Surrogate-model predictions (not first-principles results)

ML-r2SCAN run on CeTaIn4(310) surface (Im-3) finished: E_vac − EF = 3.86 eV
ML-r2SCAN run on K2Be2Ag7Cl2F12 (I4/mcm) finished: bulk modulus B0 = 55 GPa
ML-r²SCAN+rVV10 run on K5Nb2S4Br9 (Immm) finished: mh = 2.72 mₑ
ML-HSE06 with spin–orbit coupling run on junction between InxGa1−xSb (x = 0.375) and In0.1875Al0.3125Ga0.5As0.125Sb0.875 (substrate: Si0.75Ge0.25(001)) (remark: this method failed a lab check) finished: conduction band offset Ec(In0.1875Al0.3125Ga0.5As0.125Sb0.875) − Ec(In0.375Ga0.625Sb) = 0.13 eV
ML-r2SCAN run on amorphous Si93Y7 oxynitride with 50% N (remark: a learned potential made the glass) finished: dielectric constant κ (static) = 7.17
ML-r²SCAN+rVV10 run on cubic LaNi2(110) on a tetragonal hafnium silicate (100) substrate (remark: this method failed a lab check) finished: W_sep = 1.46 J/m2
ML-HSE06 run on SrZnSb2 (P4/nmm) finished: predicted electronic band gap = 0.00 eV
ML-r²SCAN+rVV10 run on 1L tin disulfide supported on palladium(111) finished: ideal work of separation (unrelaxed) = 1.82 J/m2
ML-r2SCAN run on Mg4Ag3Ge2SbS12 (P21) finished: electronic contribution to the dielectric constant from r2SCAN = 5.40
ML-r2SCAN run on body-centered cubic metallic rhodium, Zn in dilute solid solution finished: enthalpy of solution from the pure element = -0.66 eV
ML-r²SCAN+rVV10 run on Ge2B4Te7Se (C2/m) finished: κL (avg., isotopically pure, 300 K, r2SCAN-BTE) = 4.3 W/(m·K)
ML-r2SCAN run on a-ZrO2/Pt3Ru interface (remark: a learned potential made the glass; this method failed a lab check) finished: effective work function = 4.97 eV